A fitted model's guesses for real and hypothetical materials

With ML-r2SCAN+rVV10, we obtain for As1 Ba1 Ge1 (space group Cmcm) an interband contribution to ε2 at 5 eV of 7.8.
Calculations on Ga4 Hf2 Mo3 (space group Fmmm) with ML-DFT (r2SCAN) yield an interband contribution to ε2 at 5 eV of 11.
Calculations on HfV9Sn2 (space group P4/mmm) with ML-DFT (r2SCAN) yield an interband contribution to ε2 at 5 eV of 9.
With ML-DFT (r2SCAN), we obtain for AgP6Pd (space group R-3m) an interband contribution to ε2 at 5 eV of 11.
Calculations on Ag8 Ba1 In2 (space group C2/m) with ML-DFT (r2SCAN) yield an interband contribution to ε2 at 5 eV of 3.6.
With ML-DFT (r2SCAN), we obtain for In23 Pt6 (space group Fm-3m) an interband contribution to ε2 at 5 eV of 4.7.
Calculations on Hg2 Mg1 Pd2 (space group R-3m) with ML-DFT (r2SCAN) yield an interband contribution to ε2 at 5 eV of 4.6.
With ML-r2SCAN+rVV10, we obtain for Bi7 Hf1 Sb1 Zr9 (space group R3m) an interband contribution to ε2 at 5 eV of 12.
With ML-DFT (r2SCAN), we obtain for Ga1 La2 Si3 (space group Imm2) an interband contribution to ε2 at 5 eV of 9.
With ML-DFT (r2SCAN), we obtain for Y15Zn10Bi3Pd20Au2 (space group P4mm) an interband contribution to ε2 at 5 eV of 7.5.
With ML-DFT (r2SCAN), we obtain for Au3ZnSb2 (space group I4/mmm) an interband contribution to ε2 at 5 eV of 3.5.
With ML-DFT (r2SCAN), we obtain for Mg2Ag8Ti (space group Imm2) an interband contribution to ε2 at 5 eV of 4.0.
Calculations on Fe3 Ni1 Pd4 (space group I4/mmm) with ML-DFT (r2SCAN) yield an interband contribution to ε2 at 5 eV of 5.5.
Calculations on Co3 Fe4 In4 Te12 (space group Fmm2) with ML-r2SCAN+rVV10 yield an interband contribution to ε2 at 5 eV of 7.6.
Calculations on Ir4 Ni1 Pd1 (space group P4/mmm) with ML-DFT (r2SCAN) yield an interband contribution to ε2 at 5 eV of 5.3.
With ML-DFT (r2SCAN), we obtain for Ag5 In2 Mg13 Pd1 (space group P4/mmm) an interband contribution to ε2 at 5 eV of 1.8.
With ML-DFT (r2SCAN), we obtain for Ce1 Sc4 Se4 Te4 Y3 (space group Pm) an interband contribution to ε2 at 5 eV of 8.4.
Calculations on Au6 Lu2 Zn1 (space group P-3m1) with ML-DFT (r2SCAN) yield an interband contribution to ε2 at 5 eV of 6.5.
Calculations on AcYCo2Sn2C (space group Cm) with ML-DFT (r2SCAN) yield an interband contribution to ε2 at 5 eV of 9.
With ML-DFT (r2SCAN), we obtain for C1 Fe4 Pt2 (space group Cmmm) an interband contribution to ε2 at 5 eV of 8.0.
Calculations on Y4ScPS2 (space group P2/m) with ML-DFT (r2SCAN) yield an interband contribution to ε2 at 5 eV of 6.1.
Calculations on Co1 Ge2 La2 Ru1 (space group P-4m2) with ML-DFT (r2SCAN) yield an interband contribution to ε2 at 5 eV of 9.
Calculations on Al1 Mn1 Pd1 Rh1 (space group I-4m2) with ML-DFT (r2SCAN) yield an interband contribution to ε2 at 5 eV of 6.6.
With ML-DFT (r2SCAN), we obtain for Ca2 N1 Na1 (space group R3m) an interband contribution to ε2 at 5 eV of 2.0.
Calculations on Fe1 Rh1 Y1 Zr1 (space group P4mm) with ML-DFT (r2SCAN) yield an interband contribution to ε2 at 5 eV of 10.
Calculations on Fe1 Ru4 Zr4 (space group I4/mmm) with ML-DFT (r2SCAN) yield an interband contribution to ε2 at 5 eV of 14.
With ML-DFT (r2SCAN), we obtain for Ba1 La3 Sn2 (space group C2/m) an interband contribution to ε2 at 5 eV of 6.0.
Calculations on Au3 Ca4 Mo14 Ti21 (space group P1) with ML-DFT (r2SCAN) yield an interband contribution to ε2 at 5 eV of 9.
With ML-DFT (r2SCAN), we obtain for Ca2AlSi3 (space group Imm2) an interband contribution to ε2 at 5 eV of 7.6.
Calculations on Ag1 Al6 Ca10 Ga1 In1 (space group Imm2) with ML-DFT (r2SCAN) yield an interband contribution to ε2 at 5 eV of 3.9.
Calculations on NaMnTe2 (space group I-4m2) with ML-r2SCAN+rVV10 yield an interband contribution to ε2 at 5 eV of 6.2.
Calculations on Co1 Mg2 Ti1 (space group P4/mmm) with ML-DFT (r2SCAN) yield an interband contribution to ε2 at 5 eV of 6.0.